Learned estimates of DFT results for possibly hypothetical materials (not simulated directly).

Within ML-r²SCAN, tetragonal Al₅SnSi [P4/mmm, #123] is found to have a reflectance (450 nm) of 79 %. orthorhombic SmZn₂GeP [Cmcm, #63] was studied in ML-r²SCAN, where its hydrostatic bulk modulus equals 81 GPa.